AgCdSb (F-43m), (100) surface / ML-RPBE / adsorption energy of OOH by RPBE 3.9 eV
AsHo3SSe (P3m1), (01-12) face / ML-r2SCAN+rVV10 / surface energy 0.9 J/m²
Fm-3m Mg2Sn(110) on R-3 Y6WO12(01-12) / ML-r2SCAN+rVV10 (remark: this method failed a lab check) / work of separation 1.3 J/m²
CoAl on InGaP2(110) / ML-r²SCAN / interface energy 1.3 J/m²
Sr2Cu3 (Cmcm), (001) surface / ML-r²SCAN / adsorption energy of CH3 by r2SCAN 0.3 eV
Na2SrCeO4 (P2/m) / ML-r2SCAN, quasi-harmonic to first order / mean linear thermal expansion at 300 K by r2SCAN 17 10⁻⁶/K
a-Al2O3–Lu2O3 (57 mol% Al2O3, 43 mol% Lu2O3) / ML-r2SCAN with HSE06's shift (remark: a learned potential made the glass; this method failed a lab check) / estimated Tauc gap 5.5 eV
amorphous Si83Ba17 oxynitride with 33% N / ML-r2SCAN+rVV10 (remark: a learned potential made the glass) / formation energy -2.4 eV/atom
a-SiO2/a-HfO2 heterostructure with a ternary oxide interlayer of 75 cation% Be and 25 cation% Gd / ML-r²SCAN (remark: a learned potential made the glass; this method failed a lab check; the HfO2 is largely crystalline) / threshold shift -0.09 V
cubic Li3Sb(100)/monoclinic TiS3(001) interface / ML-r2SCAN+rVV10 (remark: this method failed a lab check) / work of separation 0.9 J/m²
In0.3125Ga0.6875As0.125Sb0.875/Al0.5Ga0.5As0.75Sb0.25 (substrate: GaAs(001)) / ML-HSE06+SOC (remark: this method failed a lab check) / hole barrier from the first layer into the second 1.0 eV
β-Al0.5In0.25Ga1.25O3/β-Al1.25In0.25Ga0.5O3 on β-Al1.25In0.25Ga0.5O3(001) / an ML model of a dielectric-dependent hybrid+SOC (remark: this method failed a lab check) / hole barrier from the first layer into the second 0.3 eV
a-Hf0.43Si0.4La0.17O0.86N0.7 / ML-r²SCAN (remark: a learned potential made the glass) / static dielectric constant 17
HgSSeZn (R3m), calculated at 300 K / ML-r²SCAN / isotopically pure lattice thermal conductivity 1.7 W/(m K)
GaSb/In0.5625Ga0.4375As0.875P0.125 on GaSb(001) / ML-HSE06+SOC (remark: this method failed a lab check) / hole barrier from the first layer into the second 0.4 eV
a-(Al2O3)0.743(Ta2O5)0.162(HfO2)0.095 / ML-r2SCAN+rVV10 (remark: a learned potential made the glass) / density 4.8 g/cm³
S8Si9Sn3Sr8Te24 (P4/nmm), neutral point defect V_S, S-rich conditions / ML-r²SCAN / defect formation energy 1.8 eV
Bi2Sr9Te6 (P-4m2), point defect Br_Te / ML-HSE (remark: further charges may be stable) / transition level above valence band (+1/0) 1.4 eV
BaDy2S6Si (P21/m) / ML-r²SCAN (remark: 4f levels left out) / estimated band gap 2.4 eV
crystalline Hf3CdC4/amorphous HfSiO4 stack / ML-r²SCAN (remark: a learned potential made the glass; this method failed a lab check) / effective work function 4.2 eV
As5CdCuZn3 (Cc) / ML-HSE / estimated band gap 0.5 eV
Np3PaRb3Se8 (R-3m) / ML-r2SCAN+rVV10 / energy of formation -1.8 eV per atom
B2GaIr5Y2 (P4/mbm), Ga–Y antisite pair, charge: 0 / ML-r²SCAN / energy to exchange two nearby atoms 2.7 eV
Ba3CoO9Ru2 (P-3m1) / ML-r2SCAN+U+rVV10 / bulk modulus 153 GPa